Neural-network predictions for materials that may not exist (not first-principles results):

Within ML-HSE06 + SOC, the InP/In0.375Al0.5625Ga0.0625As interface, (001) orientation, at the in-plane lattice constant of InP (remark: this method failed a lab check) is found to have a valence band offset of InP with respect to In0.375Al0.5625Ga0.0625As of -0.19 eV. Pm-3m CoGa(110) on P63/mmc InGaO3(11-20) was studied in ML-r2SCAN+rVV10 with HSE06 band edges (remark: this method failed a lab check), where its ΦBn equals 0.31 eV. Lu4Ga2O9 [P21/c, monoclinic] was studied in ML-DFT (r2SCAN), where its static k value equals 12.9. glassy Si0.59Ta0.36Al0.05O2.155 was studied in an ML model of a learned potential, where its ρ equals 3.90 g/cm^3. Within ML-r2SCAN with HSE06 band edges, a vacant hydrogen site (VH) in NaFe2Si3O8(OH) [P-1, triclinic] (in the growth that favours it most) (remark: further charges may be stable) is found to have a midgap formation energy of 0.49 eV. amorphous Al63Ta22Nb15 oxide was studied in ML-r2SCAN+rVV10 (remark: a learned potential made the glass), where its formation energy per atom (E_form) equals -3.11 eV/atom. glassy Si0.59Ca0.27P0.14O1.8 was studied in ML-r2SCAN+rVV10 (remark: a learned potential made the glass), where its formation energy per atom (E_form) equals -3.01 eV/atom. Within ML-r2SCAN on a learned potential's paths, F migration by the interstitial mechanism in MgBeAl2O4F2 [Pnma] (charge: -1, path: the easiest) is found to have a diffusion barrier of 0.37 eV. amorphous La0.7Sc0.3O1.5 on InSb was studied in ML-r2SCAN with hybrid band edges (remark: a learned potential made the glass; this method failed a lab check), where its conduction-edge offset (La0.7Sc0.3O1.5 minus InSb) equals 3.26 eV. Within ML-HSE06 + SOC, the AlxGa1−xAs (x = 0.75)/InxAl1−xSb (x = 0.625) interface, (001) orientation, at the in-plane lattice constant of In0.125Al0.875Sb (remark: this method failed a lab check) is found to have a conduction band offset of In0.625Al0.375Sb with respect to Al0.75Ga0.25As of 0.56 eV. Within ML-r2SCAN with hybrid band edges, La0.8Ti0.2O1.6 on a GaN substrate (remark: a learned potential made the glass; this method failed a lab check) is found to have a conduction-edge offset (La0.8Ti0.2O1.6 minus GaN) of 1.81 eV. a film of WB(112) on MoSe2(0001) was studied in ML-r2SCAN+rVV10 with HSE06 band edges (remark: this method failed a lab check), where its ΦBn equals 0.50 eV. glassy As16Ga25Se59 was studied in ML-r2SCAN+rVV10 (remark: a learned potential made the glass), where its Young's modulus E equals 25.8 GPa. Within ML-DFT (r2SCAN), crystalline Ir3Ru on amorphous ZrO2 with 2 O/nm² between them (remark: a learned potential made the glass) is found to have a W_sep (unrelaxed) of 1.81 J/m2. Within ML-DFT (r2SCAN), PbSr2Hg2F10 [I4/mmm, tetragonal] (at 300 K) is found to have a lattice thermal conductivity without isotope scattering of 1.64 W/m·K. the YNi3/β-Ga2O3(100) contact was studied in ML-DFT (r2SCAN), where its interface energy equals -2.63 J/m2.